Machine-learning estimates, not calculations

| formula | space group | case | method | result |
|---|---|---|---|---|
| 4H-SiC | P6₃mc | S_C-Sr_C associate | ML-HSE06 | binding energy for S_C⁺² + Sr_C⁻¹ → (S_C-Sr_C)⁺¹ (> 0 is attractive) 1.19 eV |
| rutile SnO2 | P42/mnm | Si on Sn's site next to interstitial vanadium (V, which isn't a vacancy) | surrogate HSE06 | binding energy for neutral pair from neutral constituents (> 0 is attractive) 0.91 eV |
| baddeleyite-type HfO₂ | - | Lu_Hf-Hfᵢ associate | estimated HSE06 | binding energy for Lu_Hf⁻¹ + Hfᵢ⁻¹ → (Lu_Hf-Hfᵢ)⁻² (> 0 is attractive) 0.12 eV |
| wurtzite GaN | P63mc | P on N's site next to interstitial Cu | ML-HSE06 | binding energy for P_N⁰ + Cuᵢ⁺² → (P_N-Cuᵢ)⁺² (> 0 is attractive) 0.32 eV |
| diamond cubic Si | Fd3̄m | Al_Si-Cu_Si associate | ML-predicted HSE06 | binding energy for Al_Si⁻¹ + Cu_Si⁺¹ → (Al_Si-Cu_Si)⁰ (> 0 is attractive) 1.19 eV |
| rutile GeO₂ | - | W_Ge-V_Ge associate | surrogate HSE06 | binding energy for W_Ge⁺² + V_Ge⁻² → (W_Ge-V_Ge)⁰ (> 0 is attractive) 2.88 eV |
| alpha-quartz SiO₂ | - | Ga_Si-Se_O associate | ML-predicted HSE06 | binding energy for Ga_Si⁻¹ + Se_O⁺¹ → (Ga_Si-Se_O)⁰ (> 0 is attractive) 2.12 eV |
| sinoite (Si₂N₂O) | - | F_N-Sc_Si associate | surrogate HSE06 | binding energy for F_N⁰ + Sc_Si⁻¹ → (F_N-Sc_Si)⁻¹ (> 0 is attractive) 1.02 eV |